- amorphous Hf0.9Ti0.1O2 on Si3Ge: ML-r2SCAN with hybrid band edges (remark: a learned potential made the glass; this method failed a lab check) barrier height for electrons going from Si3Ge to Hf0.9Ti0.1O2 1.4 eV
- amorphous Sm0.8Si0.2O1.37N0.15 on monolayer WSe2: ML-r2SCAN with hybrid band edges (remark: a learned potential made the glass; this method failed a lab check; 4f levels left out) barrier height for electrons going from WSe2 to Sm0.8Si0.2O1.37N0.15 2.6 eV
- amorphous Ta0.6Sc0.4O2.1 on SiGe: ML-r2SCAN with hybrid band edges (remark: a learned potential made the glass; this method failed a lab check) barrier height for electrons going from SiGe to Ta0.6Sc0.4O2.1 1.4 eV
- CaO/SiGe stack: ML-r2SCAN with hybrid band edges (remark: a learned potential made the glass; this method failed a lab check) barrier height for electrons going from SiGe to CaO 1.4 eV
- Y0.8Pr0.2O1.09N0.27/1L MoTe2 stack: ML-r2SCAN with hybrid band edges (remark: a learned potential made the glass; this method failed a lab check; 4f levels left out) barrier height for electrons going from MoTe2 to Y0.8Pr0.2O1.09N0.27 2.4 eV
- Si0.9Y0.1O1.95/Si stack: ML-r2SCAN with hybrid band edges (remark: a learned potential made the glass; this method failed a lab check) barrier height for electrons going from Si to Si0.9Y0.1O1.95 2.9 eV
- Zr0.9Hf0.1O1.71N0.19/In2AsP stack: ML-r2SCAN with hybrid band edges (remark: a learned potential made the glass; this method failed a lab check) barrier height for electrons going from In2AsP to Zr0.9Hf0.1O1.71N0.19 2.3 eV
- Be2Y2O5/InAs stack: ML-r2SCAN with hybrid band edges (remark: a learned potential made the glass; this method failed a lab check) barrier height for electrons going from InAs to Be2Y2O5 3.7 eV
- Ta0.8Si0.2O2.06N0.23/GaN stack: ML-r2SCAN with hybrid band edges (remark: a learned potential made the glass; this method failed a lab check) barrier height for electrons going from GaN to Ta0.8Si0.2O2.06N0.23 1.2 eV
- SnO1.71N0.19/4H-SiC stack: ML-r2SCAN with hybrid band edges (remark: a learned potential made the glass; this method failed a lab check) barrier height for electrons going from 4H-SiC to Sn1O1.71N0.19 -1.8 eV
- amorphous Nd0.6P0.4O1.16N0.5 on monolayer WS2: ML-r2SCAN with hybrid band edges (remark: a learned potential made the glass; this method failed a lab check; 4f levels left out) barrier height for electrons going from WS2 to Nd0.6P0.4O1.16N0.5 2.8 eV
- Ta0.9Dy0.1O2.4/1L WS2 stack: ML-r2SCAN with hybrid band edges (remark: a learned potential made the glass; this method failed a lab check; 4f levels left out) barrier height for electrons going from WS2 to Ta0.9Dy0.1O2.4 0.8 eV
- Ga2Ca2O5/SiGe stack: ML-r2SCAN with hybrid band edges (remark: a learned potential made the glass; this method failed a lab check) barrier height for electrons going from SiGe to Ga2Ca2O5 1.0 eV
- PBO3/4H-SiC stack: ML-r2SCAN with hybrid band edges (remark: a learned potential made the glass; this method failed a lab check) barrier height for electrons going from 4H-SiC to PBO3 4.4 eV
- amorphous Hf0.6Ta0.4O1.34N0.57 on GaN: ML-r2SCAN with hybrid band edges (remark: a learned potential made the glass; this method failed a lab check) barrier height for electrons going from GaN to Hf0.6Ta0.4O1.34N0.57 0.8 eV
- Hf0.9B0.1O1.42N0.35/4H-SiC stack: ML-r2SCAN with hybrid band edges (remark: a learned potential made the glass; this method failed a lab check) barrier height for electrons going from 4H-SiC to Hf0.9B0.1O1.42N0.35 0.5 eV